- lead chlorofluoride (001) (P4/nmm) on a gallium arsenide (100) (F-43m) substrate, lattice match 2: ML-r2SCAN+rVV10 with HSE06 band edges valence band offset ΔEv (positive if lower in GaAs) -3.3 eV
- Si12H15ClN2O2S [P-1]: ML-HSE06 predicted bandgap energy 3.7 eV
- K4PbO4 [P-1]: ML-DD-r2SCANH with spin-orbit coupling predicted bandgap energy 4.8 eV
- a-SiO2/a-HfO2 interface with Nd–Nb oxide interlayer (cation ratio 50:50): ML-r2SCAN (remark: a learned potential made the glass; this method failed a lab check; the HfO2 is largely crystalline) threshold voltage shift ΔVth -0.31 V
- Rh3Co4Al [P4/mmm], (100) surface: ML-RPBE DFT (RPBE) adsorption energy for S* -1.9 eV
- Ca2ScPt [P4/mmm]: ML-r2SCAN predicted bandgap energy 0.0 eV
- Cd6AlP5 [C2/m, no. 12]: ML-HSE06 predicted bandgap energy 0.6 eV
- ordered Mg1.5Zn1.5MnSe4 [I41/a, no. 88]: ML-r2SCAN+rVV10 mh* 2.4 m_e
- trimolybdenum silicide/3C-SiC(110) metal-semiconductor junction: ML-r2SCAN interfacial energy σ 2.7 J m⁻²
- K5Mo4AsO16 [P-1]: ML-r2SCAN clamped-ion permittivity ε∞ computed with the r2SCAN functional 3.0
- Pd3Tl [Cmcm]: ML-r2SCAN bulk resistivity at room temperature 9 micro-ohm cm
- LuRh2(100) (Fd-3m)/magnesium heptaboride (010) (Imma) interface: ML-r2SCAN+rVV10 with HSE06 band edges (remark: this method failed a lab check) Schottky barrier to the conduction band 1.1 eV